Estimated by a model fitted to DFT

Calculations on a vacancy on the O sublattice complexed with Ga-site Mo (V<sub>O</sub>–Mo<sub>Ga</sub>) in beta-gallia with ML-estimated hybrid DFT (HSE06) yield a binding energy (positive if they attract) (between neutral defects) of 0.4 eV. With ML-predicted hybrid DFT (HSE06), we obtain for Pt on Si's site next to interstitial Co in diamond cubic Si in Fd-3m (remark: shallow levels aren't counted) a transition level below conduction band (+1/0) of 0.66 eV. Calculations on a Fe interstitial defect complexed with a Cl interstitial defect (Fe<sub>i</sub>–Cl<sub>i</sub>) in alpha-aluminium oxide with ML-predicted hybrid DFT (HSE06) yield a binding energy (positive if they attract) (Cl_i(0) + Fe_i(+1) → Cl_i–Fe_i(+1)) of 0.89 eV. Calculations on Si-site Ga complexed with Zr-site Al (Ga<sub>Si</sub>–Al<sub>Zr</sub>) in zirconium orthosilicate (ZrSiO<sub>4</sub>) in I4<sub>1</sub>/amd with estimated hybrid DFT (HSE06) yield a binding energy (positive if they attract) (Al_Zr(0) + Ga_Si(0) → Al_Zr–Ga_Si(0)) of 1 eV.